# ML estimates for materials that may not exist

ML-r2SCAN+rVV10 with HSE06 band edges gives P-3m1 CaMg2N2(0001) on R-3 CrGeTe3(0001) a valence band lineup (CaMg2N2 measured from CrGeTe3) of 0.14 eV. ML-r²SCAN predicts that the Mg-In-Al compound Mg17InAl11 in Cm, monoclinic has a formation enthalpy of 0.00 eV per atom. ML-r²SCAN predicts that the (100) facet of lithium beryllium titanium oxide (LiBe5Ti12O30) in Amm2, orthorhombic has a surface energy γ of 0.88 J/m2. ML-RPBE predicts that the (010) facet of Sr-Rh-Ir-Al compound Sr2RhIrAl4 in Amm2, orthorhombic has a H adsorption energy (RPBE) of -0.51 eV. ML-r²SCAN gives the Sc-Zr-Ti compound ScZr2Ti2 in P4/mbm, tetragonal an intraband plasma frequency of 2.71 eV. ML-r²SCAN predicts that the Ta-Co-Cu compound TaCo2Cu in P4/mmm, tetragonal has a modulus of elasticity in shear of 111 GPa. ML-r²SCAN predicts that the (011) surface of SrLa2RhO6 in P21/c has an electron work function of 2.71 eV. ML-r2SCAN+rVV10 with HSE06 band edges predicts that a TaN(10-10) [P-6m2] contact on monoclinic BiSe2(100) (remark: this method failed a lab check) has an Ec − EF at the interface of 0.57 eV. ML-r²SCAN predicts that copper thallium boride (Cu3TlB) in Pm-3m, cubic has a modulus of elasticity in shear of 39.9 GPa. ML-r²SCAN gives Y3Mn2Zn10SnRh12 in P3m1, trigonal a formation enthalpy of -0.57 eV per atom. ML-r²SCAN gives rubidium strontium oxide (Rb2Sr2O3) in P21/c, monoclinic a static dielectric constant of 11.2. ML-r²SCAN gives the Va_{Cu}^{0} defect in Cu-Bi-In compound Cu2BiIn in Fm-3m, cubic (Cu-rich) a formation enthalpy of -0.63 eV. ML-r²SCAN predicts that Ir3Ru on an a-ZrO2 substrate (remark: a learned potential made the glass; this method failed a lab check) has a metal gate effective work function of 4.74 eV. ML-r2SCAN+U gives PtMnTeO6 in P-31c, trigonal a modulus of elasticity in shear of 66 GPa. ML-r2SCAN with HSE06's shift gives glassy Zr0.57La0.34Hf0.09O1.83 (remark: a learned potential made the glass; this method failed a lab check) a predicted band gap energy by the Tauc method of 5.22 eV. ML-r²SCAN gives calcium magnesium dicarbonate in R-3, rhombohedral (remark: without LO-TO splitting) an ω_max(Γ) of 1439 cm-1.